Surrogate-model predictions for materials that may not exist (not simulated directly).

ML-r2SCAN+rVV10 with HSE06 band edges run on Sc (0001) contact to 1L SnS (remark: this method failed a lab check) finished: Schottky barrier to the conduction band = 0.95 eV
ML-r2SCAN+rVV10 with HSE06 band edges run on monolayer PdSe2 on In(001) (remark: this method failed a lab check) finished: Schottky barrier to the conduction band = 0.65 eV
ML-r2SCAN+rVV10 with HSE06 band edges run on Sn (101) contact to 1L PtS2 (remark: this method failed a lab check) finished: Schottky barrier to the conduction band = 0.78 eV
ML-r2SCAN+rVV10 with HSE06 band edges run on graphite contact to 1L GeS (remark: this method failed a lab check) finished: Schottky barrier to the conduction band = 1.55 eV
ML-r2SCAN+rVV10 with HSE06 band edges run on monolayer PtTe2 on As(0001) (remark: this method failed a lab check) finished: Schottky barrier to the conduction band = 0.44 eV
ML-r2SCAN+rVV10 with HSE06 band edges run on monolayer Bi2Te3 on NiAl(110) (remark: this method failed a lab check) finished: Schottky barrier to the conduction band = -0.73 eV
ML-r2SCAN+rVV10 with HSE06 band edges run on Re (0001) contact to 1L WSe2 (remark: this method failed a lab check) finished: Schottky barrier to the conduction band = 0.68 eV
ML-r2SCAN+rVV10 with HSE06 band edges run on ZrN (100) contact to 1L GaTe (remark: this method failed a lab check) finished: Schottky barrier to the conduction band = 0.30 eV
ML-r2SCAN+rVV10 with HSE06 band edges run on As (0001) contact to 1L GaTe (remark: this method failed a lab check) finished: Schottky barrier to the conduction band = 0.68 eV
ML-r2SCAN+rVV10 with HSE06 band edges run on monolayer MoSe2 on RuO2(110) (remark: this method failed a lab check) finished: Schottky barrier to the conduction band = 1.40 eV
ML-r2SCAN+rVV10 with HSE06 band edges run on PdTe2 contact to 1L SnSe (remark: this method failed a lab check) finished: Schottky barrier to the conduction band = 1.09 eV
ML-r2SCAN+rVV10 with HSE06 band edges run on Zn (10-10) contact to 1L MoTe2 (remark: this method failed a lab check) finished: Schottky barrier to the conduction band = 0.61 eV
ML-r2SCAN+rVV10 with HSE06 band edges run on monolayer GeS on TiTe2 (remark: this method failed a lab check) finished: Schottky barrier to the conduction band = 1.79 eV
ML-r2SCAN+rVV10 with HSE06 band edges run on Ir (110) contact to 1L h-BN (remark: this method failed a lab check) finished: Schottky barrier to the conduction band = 2.42 eV
ML-r2SCAN+rVV10 with HSE06 band edges run on NiAl (110) contact to 1L Bi2Se3 (remark: this method failed a lab check) finished: Schottky barrier to the conduction band = -0.71 eV
ML-r2SCAN+rVV10 with HSE06 band edges run on TaSe2 contact to 1L SnSe (remark: this method failed a lab check) finished: Schottky barrier to the conduction band = 1.57 eV
ML-r2SCAN+rVV10 with HSE06 band edges run on Rh (111) contact to 1L WSSe (Se side down) (remark: this method failed a lab check) finished: Schottky barrier to the conduction band = 1.14 eV
ML-r2SCAN+rVV10 with HSE06 band edges run on monolayer WSSe (Se side down) on Sn(101) (remark: this method failed a lab check) finished: Schottky barrier to the conduction band = 1.10 eV
ML-r2SCAN+rVV10 with HSE06 band edges run on Pt (110) contact to 1L BiOBr (remark: this method failed a lab check) finished: Schottky barrier to the conduction band = -0.24 eV
ML-r2SCAN+rVV10 with HSE06 band edges run on CoSi2 (110) contact to 1L BiOI (remark: this method failed a lab check) finished: Schottky barrier to the conduction band = -0.26 eV
ML-r2SCAN+rVV10 with HSE06 band edges run on TaN (100) contact to 1L phosphorene (remark: this method failed a lab check) finished: Schottky barrier to the conduction band = 0.36 eV
ML-r2SCAN+rVV10 with HSE06 band edges run on monolayer TiS3 on Rh(110) (remark: this method failed a lab check) finished: Schottky barrier to the conduction band = 0.24 eV
ML-r2SCAN+rVV10 with HSE06 band edges run on Pd (111) contact to 1L PtTe2 (remark: this method failed a lab check) finished: Schottky barrier to the conduction band = 1.03 eV
ML-r2SCAN+rVV10 with HSE06 band edges run on Pd (100) contact to 1L α-In2Se3 (octahedral In down) (remark: this method failed a lab check) finished: Schottky barrier to the conduction band = -0.15 eV
ML-r2SCAN+rVV10 with HSE06 band edges run on NbC (100) contact to 1L WS2 (remark: this method failed a lab check) finished: Schottky barrier to the conduction band = 0.23 eV
ML-r2SCAN+rVV10 with HSE06 band edges run on HfSiS contact to 1L TiS3 (remark: this method failed a lab check) finished: Schottky barrier to the conduction band = 0.30 eV
ML-r2SCAN+rVV10 with HSE06 band edges run on Bi (0001) contact to 1L SnS (remark: this method failed a lab check) finished: Schottky barrier to the conduction band = 1.00 eV
ML-r2SCAN+rVV10 with HSE06 band edges run on ZrTe2 contact to 1L GeSe (remark: this method failed a lab check) finished: Schottky barrier to the conduction band = 1.64 eV
ML-r2SCAN+rVV10 with HSE06 band edges run on Mo (100) contact to 1L h-BN (remark: this method failed a lab check) finished: Schottky barrier to the conduction band = 1.91 eV
ML-r2SCAN+rVV10 with HSE06 band edges run on monolayer WSSe (Se side down) on RhTe2 (remark: this method failed a lab check) finished: Schottky barrier to the conduction band = 1.48 eV
ML-r2SCAN+rVV10 with HSE06 band edges run on monolayer ZrS3 on Co(10-10) (remark: this method failed a lab check) finished: Schottky barrier to the conduction band = 0.22 eV
ML-r2SCAN+rVV10 with HSE06 band edges run on TiN (100) contact to 1L SnS2 (remark: this method failed a lab check) finished: Schottky barrier to the conduction band = 0.13 eV